Estimates, from a fitted model

ML-estimated band gap [eV]
CaMn3CuO5 1.7
RbNaSe 2.7
P-421m Y0.8Sm0.2AgTe2 1.2
Ca3ReS8 1.5
NaEu3O4 1.7
Ca2ZnAs2 1.5
Ti3Pt3Sb4 0.35
Ni2.95AsSe3.92Te0.08 0.64
SiH6C2S 5.7
Li3AsSe4 1.8
K2SnIBr5 2.2
Fe(ClO3)3 3.0
MgTm0.8La1.2Se4 2.0
K3BiSe4 1.4
Tb0.95Er0.05CrO4 1.2
Tb0.25Dy1.75O3 5.0